Estimated by a model fitted to DFT

ML-r2SCAN+rVV10 gives Pmmn RuB2(100) on Fm-3m Co2MnSi(211) an ideal work of separation (W_sep) of 4.09 J/m². ML-r2SCAN+rVV10 gives Ni(001) on Re-ended ReB2(0001) (rhenium diboride structure) (remark: this method has passed no lab check, and failed one on pairs that react) a separation work of 5.6 J/m². ML-r2SCAN+rVV10 gives Co2B (101) grown on TiSi (001) an ideal work of separation (W_sep) of 3.52 J/m². ML-r2SCAN+rVV10 predicts that Ir2Si (100) grown on MnIr (112) has an ideal work of separation (W_sep) of 4.67 J/m².